According to ML-DFT-r2SCAN, the (10-2) face of intermetallic ZrNiAl3 (P21/m, #11) has a work function of 4.22 eV.

According to ML-DFT-r2SCAN, Ti3AlPdW6 (Cmce) has a predicted band gap of 0.00 eV.

According to ML-DFT-r2SCAN, a-(SiO2)0.516(SrO)0.326(Ta2O5)0.053(TiO2)0.105 (remark: a learned potential made the glass) has a predicted gap with tail states of 3.48 eV.

At the ML-HSE06 + spin-orbit coupling level, Al0.25Ga0.75As/In0.25Al0.25Ga0.5As0.4375Sb0.5625 on InP(001) (remark: this method failed a lab check) shows an electron barrier from the first layer into the second of 0.25 eV.

According to ML-r²SCAN+rVV10 with HSE06 band edges, P63/mmc GaS(0001) on Fm-3m Mg2Ge(110) has a valence offset (film less substrate) of -1.87 eV.

At the ML-DFT-r2SCAN level, intermetallic Mg3Zn (P63/mmc, #194) shows a predicted band gap of 0.00 eV.

At the ML-r²SCAN+rVV10 with HSE06 band edges level, monolayer Sb2Te3 contacted by RhTe2 (remark: this method failed a lab check) shows an electron barrier of 0.24 eV.

At the ML-r²SCAN+D3 level, a-Ge7As39Sb22Te22S10 (remark: a learned potential made the glass) shows a formation energy of 0.04 eV/atom.

According to ML-DFT-r2SCAN, NaCa2NpO6 (sodium calcium neptunium oxide) (R3, #146) has a bulk modulus of 82 GPa.

At the ML-r²SCAN+rVV10 level, K2Mg6Zr3PtS27 (P-1, #2) shows a mean electron mass of 3.8 electron masses.

According to ML-r²SCAN+rVV10 with HSE06 band edges, Ru(0001) on CaWO4(112) (scheelite structure) has an electron barrier of 1.45 eV.

At the ML-DFT-r2SCAN level, intermetallic Ca2LaCu2 (P4/mbm, #127) shows a plasma frequency of 2.62 eV.

At the ML-DFT-r2SCAN level, ScIrB4 (scandium iridium boride) (Pbam, #55) shows a mean linear thermal expansion at 300 K of 6.5 ppm/K.

According to ML-DFT-HSE06, the (010) face of YRhB2O6 (P21/c, #14) (from the bulk band edges) has an ionization potential of 7.17 eV.

At the ML model of a learned potential level, a-(SiO2)0.742(La2O3)0.195(Al2O3)0.063 shows a density of 3.68 g/cm³.

According to ML-DFT-r2SCAN, HfB2C14 (P-1, #2) has a shear modulus of 96 GPa.

According to ML-DFT-r2SCAN, Ag2P2O7 (C2/c, #15) has a shear modulus of 25.5 GPa.

According to ML-r²SCAN+rVV10, GeN4H8Cl2 (C2/m, #12) has a mean electron mass of 0.79 electron masses.

At the ML-r²SCAN+rVV10 level, monolayer HfS2 contacted by Al(100) shows a unrelaxed work of separation of 0.39 J/m².

According to ML-DFT-r2SCAN, amorphous Si91Sr9 oxynitride with 35% N (remark: a learned potential made the glass) has a formation energy of -2.21 eV/atom.

According to ML-r²SCAN+rVV10, C4H9MnCl2Sb3O11 (P-1) has a hole mass of 20.4 m_e.

According to an ML model of the study of adsorption in HSE06+D4 (starting from r²SCAN's structures), the (10-10) face of silver ferrite (P63/mmc, #194) has an adsorption energy of OH by HSE06+D4 of 1.45 eV.

According to ML-r²SCAN+rVV10, the MoB2(10−14)–Cr(110) interface (remark: this method failed a lab check) has a work of separation of 4.17 J/m².

According to ML-DFT-r2SCAN, KNa3Ta4W4N16 (I-42d, #122) has a bulk modulus of 72 GPa.

At the ML-DFT-r2SCAN level, the TiCu/3C-SiC(110) contact shows an interface energy of 1.03 J/m².

At the ML-r²SCAN on a learned potential's paths level, Tb migration by the interstitial mechanism in Tb2MgGe2 (P4/mbm) (path: the easiest) shows a migration barrier of 0.70 eV.

At the ML-DFT-r2SCAN level, ScNi2 on Si(110), with segregated Au shows an interface energy of -0.19 J/m².

According to ML-r²SCAN+rVV10, CoC2PO4NH6 (P-1, #2) has a shear modulus of 17.3 GPa.

According to ML-DFT-r2SCAN, Nb4NiB2Te (P-6m2, #187) has a shear modulus of 98 GPa.

According to ML-r²SCAN+rVV10 with HSE06 band edges, the SnO(001)/SrAu2O4(110) heterointerface has a valence offset (film less substrate) of 1.74 eV.

According to ML-r²SCAN+rVV10 with HSE06 band edges, the tetragonal GeO2(100)/Sb2AsS2(20-1) heterointerface has a valence offset (film less substrate) of -3.90 eV.

At the ML-DFT-r2SCAN level, C and Hf on each other's sites in UHfC2 (uranium hafnium carbide) (R-3m, #166) (charge: 0) shows an energy to exchange two nearby atoms of 11.91 eV.